Surrogate-model predictions

Crystal & Functional & Remark & Result \\
\hline
PtIn$_2$ (111)/SrF$_2$ (111) stack & ML-r2SCAN+rVV10 & this method failed a lab check: work of separation & interface separation energy 0.36 J m⁻² \\
P42/mnm ZnF2(100) on R3m BaTiO3(11-20) & ML-r2SCAN+rVV10 & - & interface separation energy 1.84 J m⁻² \\
Pd$_4$Se (001)/Sr$_2$B$_2$O$_5$ (001) stack & ML-r2SCAN+rVV10 & this method failed a lab check: work of separation & interface separation energy 1.1 J m⁻² \\
TiSb$_2$ (110)/Mo$_3$Si (100) stack & ML-r2SCAN+rVV10 & - & interface separation energy 3.06 J m⁻² \\
Ba$_2$ZnSb$_2$ (110)/PrNbO$_4$ (22$\bar{1}$) stack & ML-r2SCAN+rVV10 & - & interface separation energy 0.65 J m⁻² \\
CuSe$_2$ (101)/VN (100) stack & ML-r2SCAN+rVV10 & - & interface separation energy 1.2 J m⁻² \\
I-42d AgAlSe2(101) on R-3m NaHoS2(0001) & ML-r2SCAN+rVV10 & - & interface separation energy 0.55 J m⁻² \\
P63/mmc CuScO2(10-10) on Fm-3m NaF(100) & ML-r2SCAN+rVV10 & - & interface separation energy 0.6 J m⁻² \\
OsSb$_2$ (010)/Ca$_2$SnO$_4$ (010) stack & ML-r2SCAN+rVV10 & - & interface separation energy 1.73 J m⁻² \\
Rh$_2$P (111)/WN (10$\bar{1}$0) stack & ML-r2SCAN+rVV10 & - & interface separation energy 1.95 J m⁻² \\
B$_6$O (10$\bar{1}$1)/KCl (100) stack & ML-r2SCAN+rVV10 & - & interface separation energy 0.64 J m⁻² \\
Be (10$\bar{1}$0)/CuAl (10$\bar{1}$) stack & ML-r2SCAN+rVV10 & - & interface separation energy 2.56 J m⁻² \\
Li (110)/Co$_2$B (101) stack & ML-r2SCAN+rVV10 & - & interface separation energy 2.61 J m⁻² \\
PdCoO$_2$ (0001)/HfC (100) stack & ML-r2SCAN+rVV10 & - & interface separation energy 3.99 J m⁻² \\
Ru$_4$Si$_3$ (001)/Ru$_5$Si$_3$ (010) stack & ML-r2SCAN+rVV10 & - & interface separation energy 5.52 J m⁻² \\
Ta$_3$B$_2$ (110)/Ni$_3$Si (111) stack & ML-r2SCAN+rVV10 & - & interface separation energy 4.66 J m⁻² \\
P21/m PbTi3O7(001) on Pmn21 Ag3PSe4(010) & ML-r2SCAN+rVV10 & - & interface separation energy 0.51 J m⁻² \\
Ta (111)/Ti$_3$O (0001) stack & ML-r2SCAN+rVV10 & - & interface separation energy 4.41 J m⁻² \\
Y(0001) on IrO2(101) (rutile structure) & ML-r2SCAN+rVV10 & this method has passed no lab check, and failed one on pairs that react & work of interfacial separation per unit area 5.82 J m⁻² \\
IrSi (011)/Ti$_3$Se$_4$ (11$\bar{2}$0) stack & ML-r2SCAN+rVV10 & - & interface separation energy 1.01 J m⁻² \\
Be(0001) on TaB(101) (CrB structure) & ML-r2SCAN+rVV10 & this method has passed no lab check, and failed one on pairs that react & work of interfacial separation per unit area 3.35 J m⁻² \\
Cmcm Ta3N5(001) on P212121 GeF2(100) & ML-r2SCAN+rVV10 & - & interface separation energy 1.41 J m⁻² \\
AuZn (110)/Zr$_2$Si (211) stack & ML-r2SCAN+rVV10 & - & interface separation energy 3.11 J m⁻² \\
Rh (001)–Mg-terminated KMgF$_3$ (001) (cubic perovskite structure) interface & ML-r2SCAN+rVV10 & this method failed a lab check: a work of adhesion's change between two substrates & work of interfacial separation per unit area 0.65 J m⁻² \\
R3m NiS(11-20) on P213 CoSi(110) & ML-r2SCAN+rVV10 & - & interface separation energy 1.77 J m⁻² \\
V$_3$S (110)/Mo$_2$B (101) stack & ML-r2SCAN+rVV10 & - & interface separation energy 4.47 J m⁻² \\
Ge$_2$Sb$_2$Te$_5$ (0001)/K$_2$Te (111) stack & ML-r2SCAN+rVV10 & - & interface separation energy 0.21 J m⁻² \\
Mo (110)/Ta$_3$B$_2$ (100) stack & ML-r2SCAN+rVV10 & - & interface separation energy 5.3 J m⁻² \\
InTe (100)/FeNi$_3$ (100) stack & ML-r2SCAN+rVV10 & - & interface separation energy 2.06 J m⁻² \\
CaPdF$_6$ (01$\bar{1}$2)/GaPO$_4$ (10$\bar{1}$0) stack & ML-r2SCAN+rVV10 & - & interface separation energy 0.7 J m⁻² \\
Nb (110)–Mo-terminated Mo$_3$Si (110) (A15 structure) interface & ML-r2SCAN+rVV10 & this method has passed no lab check, and failed one on pairs that react & work of interfacial separation per unit area 4.67 J m⁻² \\
P42/mnm V8N(110) on Im-3m V(100) & ML-r2SCAN+rVV10 & - & interface separation energy 5.28 J m⁻² \\